Calculated results with some random noise added

formula & space group & system & theory & remark & result \\
\hline
monoclinic HfO2 & P21/c & complex of indium on the hafnium site and an extra, interstitial lithium atom & approximate HSE06 & - & defect-pair binding energy for In_Hf(-1) + Li_i(+1) → In_Hf–Li_i(0) 0.78 eV \\
α-GaN & - & nearest-neighbor pair of Ge at a Ga site and Ge replacing a Ga atom & approximate HSE06 & - & binding energy for all-neutral constituents -0.39 eV \\
α-quartz SiO2 & - & single B atom replacing Si immediately neighbouring interstitial Na & approximate HSE06 & the host may rearrange around B_Si–Na_i(-2); some electrons of B_Si–Na_i(-2) may be the host's own; the host may rearrange around Na_i(-1) & defect-pair binding energy for B_Si(-1) + Na_i(-1) → B_Si–Na_i(-2) 0.44 eV \\
diamond cubic Si & - & B_Si-In_Si pair & approximate HSE06 & - & binding energy (positive if they attract) (Fermi level at the conduction band's bottom) -0.32 eV \\
monoclinic ZrO2 & - & single Y atom replacing Zr paired with Ge occupying one Zr site at nearest-neighbour distance & approximate HSE06 & the host may rearrange around Ge_Zr–Y_Zr(+1); the host may rearrange around Y_Zr(+1) & binding energy when E_F lies at the host's own trapped hole's level 0.22 eV \\